Properties predicted by machine learning for real and hypothetical materials.

When a Ta$_{2}$Se contact to 1L MoSSe (Se side down) is calculated with ML-r²SCAN+rVV10, the rigid work of separation is 0.34 J/m^2.
We ran ML-r²SCAN+U on ScCoO$_{3}$ perovskite and found that its modulus of rigidity (G) is 119 GPa.
When a film of Pb(111) on LaScO$_{3}$(010) is calculated with ML-r²SCAN+rVV10 (remark: this method failed a lab check), the W$_{sep}$ is 1.01 J/m^2.
We ran ML-r2SCAN meta-GGA on the largely disordered AuTi/HfSiO$_{4}$ interface (remark: a learned potential made the glass) and found that its unrelaxed work of adhesion is 2.16 J/m^2.
When Cu2C [Pnnm] is calculated with ML-DFT (PBEsol), the E$_{form}$ is 0.25 eV per atom.
We ran ML-r²SCAN+rVV10 on Ag–Ge–Sb–S glass (41 at.% Ag, 24 at.% Ge, 6 at.% Sb and 29 at.% S) (remark: a learned potential made the glass) and found that its density is 6.34 g cm⁻³.
When O(40$\bar{4}$1) surface [R$\bar{3}$] is calculated with ML-r²SCAN+D4, the surface energy per unit area is 0.48 J/m^2.
When Sc$_{2}$Ni$_{2}$Zn(100) surface [P4/mbm] is calculated with ML-r2SCAN meta-GGA, the E$_{vac}$ − E$_{F}$ is 3.49 eV.